ML-r²SCAN shifted to the HSE06 gap gives tetragonal Na3La2YO6 (I41/acd) a refractive index at 589 nm of 1.86.
ML-r²SCAN+U shifted to the HSE06 gap predicts that triclinic BeCr2As2(PO4)4 (P-1) has a refractive index at 589 nm of 1.74.
ML-r²SCAN shifted to the HSE06 gap predicts that Ca2P2O7 (C2/c) has a refractive index at 589 nm of 1.63.
ML-r²SCAN+U shifted to the HSE06 gap gives BiSbO2S (C2/m) a refractive index at 589 nm of 2.98.
ML-r²SCAN+U shifted to the HSE06 gap gives rhombohedral CaAl2CoF10 (R3m) a refractive index at 589 nm of 1.39.
ML-r²SCAN+rVV10 shifted to the HSE06 gap gives orthorhombic Rb2AgBr2Cl2 (Pmm2) a refractive index at 589 nm of 1.83.
ML-r²SCAN+rVV10 shifted to the HSE06 gap gives orthorhombic CsAg2PSe4 (I222) a refractive index at 589 nm of 2.63.
ML-r²SCAN+rVV10 shifted to the HSE06 gap gives C10H9FN2O4 (P-1) a refractive index at 589 nm of 1.82.
ML-r²SCAN shifted to the HSE06 gap predicts that rhombohedral CsScS2 (R-3m) has a refractive index at 589 nm of 2.42.
ML-r²SCAN+U shifted to the HSE06 gap predicts that monoclinic Na3Cr3VO8 (C2) has a refractive index at 589 nm of 2.06.
ML-r²SCAN+rVV10 shifted to the HSE06 gap predicts that FrRb2CaMgCl7 (P-1) has a refractive index at 589 nm of 1.67.
ML-r²SCAN+rVV10 shifted to the HSE06 gap gives monoclinic CsB3Se5 (P21) a refractive index at 589 nm of 2.33.